# Estimates from a network trained on simulations for known or invented materials

CaAlCu2 in Pm-3m | ML-DFT-r2SCAN | average linear thermal expansivity at T = 300 K 19.4 ×10⁻⁶ K⁻¹
hexagonal YCdGe in #194, neutral missing Ge atom, Ge-rich limit | ML-DFT-r2SCAN | E_f 2.13 eV
V/ZnO(0001) interface | ML-r²SCAN with HSE06 band edges (remark: this method failed a lab check) | Schottky barrier to the conduction band -0.56 eV
Ba3AuN in P21/m | ML-DFT-r2SCAN | unscreened plasma frequency 1.65 eV
CoAl2O4(110) with a Ba2TiO4(10-1) overlayer | ML-r²SCAN+rVV10 with HSE06 band edges | valence band discontinuity ΔEv (positive if higher in Ba2TiO4) -1.11 eV
Te0.63Se0.19Si0.18 glass | ML-r²SCAN with HSE06's shift (remark: a learned potential made the glass; this method failed a lab check) | estimated optical band gap (Tauc) 0.83 eV
cubic Pa3Pd20Ge6 in #225, (210)-oriented surface | an ML model of the study of adsorption in HSE06 (starting from r²SCAN's structures) | adsorption energy E_ads of NH3 calculated with the HSE06 hybrid functional -1.07 eV
Ba0.5Sr0.5TiO3–NaTaO3 heterointerface grown on BaZr0.5Sn0.5O3(001) | an ML model of a dielectric-dependent hybrid + SOC (remark: this method failed a lab check) | valence band discontinuity ΔEv (positive if higher in Ba0.5Sr0.5TiO3) 0.34 eV
monoclinic BaSi(PO4)2 in #12 | ML-DFT-r2SCAN (remark: without LO-TO splitting) | highest phonon wavenumber at q = 0 (without LO–TO splitting) 1217 cm-1
Ga(010)–LiGaO2(010) interface | ML-r²SCAN+rVV10 with HSE06 band edges | Schottky barrier to the conduction band 1.36 eV
tetragonal Y2ZnCdF10 in #85 | ML-DFT-r2SCAN | CBM effective mass 0.65 m₀
Cd(0001)–NbC(110) interface | ML-r²SCAN+rVV10 (remark: this method failed a lab check) | interfacial work of separation 2.18 J/m²
orthorhombic La18Pd6RuS2O8 in #26 | ML-DFT-r2SCAN | formation energy from the elements -1.99 eV per atom
Hf2Si/InAlP2(110) interface | ML-r²SCAN with HSE06 band edges (remark: this method failed a lab check) | Schottky barrier to the conduction band 0.92 eV
cubic Hf7Pt8TiAg8 in #216, neutral missing Hf atom, Hf-rich limit | ML-DFT-r2SCAN | E_f 2.64 eV
monolayer SnS2/TaSe2 interface | ML-r²SCAN+rVV10 | Wad (unrelaxed) 0.24 J/m²